Neural-network predictions for known or invented materials

ML-r2SCAN meta-GGA gives Ba3Pd4Pt2 (C2/m) an imaginary dielectric function ε_2(633 nm) of 15.3.
ML-r2SCAN+rVV10 shifted to the HSE06 gap gives C14H15BrN2OPd (P-1) a direct absorption onset at α = 10 μm⁻¹ of 3.94 eV.
ML-r2SCAN meta-GGA predicts that GdCuO₂ (No. 166) has a m_h* (ab plane) of 3.1 mₑ.
ML-r2SCAN meta-GGA predicts that Mg₂MnIr₃ (No. 194) has a net magnetization of 0.007 T.
ML-HSE06 hybrid DFT predicts that Fr₂TlRh₃F₁₂ (No. 166) has a predicted minimum vertical band gap in the presence of SOC of 2.78 eV.
ML-r2SCAN meta-GGA gives Al₃Rh₂Cu (No. 65) a single-crystal elastic constant C44 of 109.9 GPa.
ML-r2SCAN+rVV10 gives P63/mcm Zr5Si3(10-11) on Pm-3m SrTiO3(100) a shortest nearest-neighbour distance across the interface of 2.07 angstrom.
ML-r2SCAN meta-GGA gives Zr₄Al₃Zn₄GaNi₄ (No. 216) an E_form (SOC) of -0.49 eV atom⁻¹.